A fitted model's guesses for materials that may not exist.

Within ML-r²SCAN+rVV10, CuNbF8 (space group No. 12) is found to have a CBM effective mass of 9 m0.

Li8As2Te (space group No. 71) was studied in ML-r2SCAN, where its CBM effective mass equals 0.4 m0.

Within ML-r²SCAN+rVV10, C16H16N2O5S (space group No. 4) is found to have a CBM effective mass of 9 m0.

Li2Hg3Se2F4 (space group No. 167) was studied in ML-r2SCAN, where its CBM effective mass equals 0.4 m0.

Within ML-r2SCAN, Na2BeSe2 (space group No. 115) is found to have a CBM effective mass of 0.27 m0.

La2Mg3SiP6 (space group No. 62) was studied in ML-r2SCAN, where its CBM effective mass equals 0.6 m0.

Within ML-r²SCAN+rVV10, Na7Sr2SmMg2Sb6 (space group Pmc21) is found to have a CBM effective mass of 0.6 m0.

Cs3Pb2I2Cl5 (space group No. 139) was studied in ML-r²SCAN+rVV10, where its CBM effective mass equals 0.3 m0.